A fitted model's guesses for possibly hypothetical materials:

[ML-r2SCAN+rVV10] Th2CSn in P63/mmc: estimated band-gap energy = 0.00 eV
[ML-r²SCAN] Ni3O2 in C2/c: estimated band-gap energy = 0.00 eV
[ML-r²SCAN] Ru27TaSi26 in Pm-3m: estimated band-gap energy = 0.00 eV
[ML-r²SCAN] AuCoTe2 in R-3m: estimated band-gap energy = 0.00 eV
[ML-r2SCAN+rVV10] La2AlSe5 in P3121: estimated band-gap energy = 0.04 eV
[ML-r2SCAN+rVV10] VHBrCl in R3m: estimated band-gap energy = 0.91 eV
[ML-r²SCAN] Co7Ti4Ge in P-3m1: estimated band-gap energy = 0.00 eV
[ML-r²SCAN] Rh3AgAlCa3 in Cmce: estimated band-gap energy = 0.00 eV
[ML-r2SCAN+rVV10] BiSc2Cs3O6 in P21: estimated band-gap energy = 3.57 eV
[ML-r²SCAN] Cd2ScSbO6 in P21/c: estimated band-gap energy = 2.82 eV
[ML-r²SCAN] Zn2Rh3Ti2 in C2221: estimated band-gap energy = 0.00 eV
[ML-r²SCAN] BiAu4Pd4 in I4/mmm: estimated band-gap energy = 0.00 eV